These calculated values have been blurred a little, so none is exact.

Note that the approximate r²SCAN lowest energy found relative to the nearest pair (charge -2, 3.8 Å apart) for N$_\text{O}$-N$_\text{O}$ in HfO$_2$ (hafnium oxide) (Pca2$_1$) is 0.1 eV.
In this work, the hole barrier from the first layer into the second for the KNb$_{0.75}$Ta$_{0.25}$O$_3$/LaScO$_3$ heterojunction, coherently strained to (001)-oriented YScO$_3$ at the approximate dielectric-dependent hybrid + SOC level is 0.1 eV.
[approximate r²SCAN] The upper bound on the migration barrier (within the (1 0 0) plane) for V$_\text{N}$-mediated S$_\text{N}$ diffusion in orthorhombic Si$_2$N$_2$O (q = +2) (remark: At the highest saddle the closed shell isn't the lowest electronic state) is about 4.9 eV.
The short answer is that the approximate HSE06 + SOC shift of the electron barrier for Se for Si in plane 1 (site 1, with 2 Ge and 2 Si as neighbours) at a contact of amorphous Ti0.50(Si,Ge)0.50 on Si0.5Ge0.5, sample 11 is -0.29 eV.
The approximate r²SCAN result for the segregation energy per defect of a Ru (10$\bar{1}$5) grain boundary with interstitial S at site 3 and substitutional O at the loose site is -1.57 eV.
Estimated migration barrier (within the (1 0 0) plane) for interstitial Ge (Ge$_\text{i}$) diffusion in monoclinic ZrO$_2$ (q = 0) (approximate HSE06): 2.77 eV.
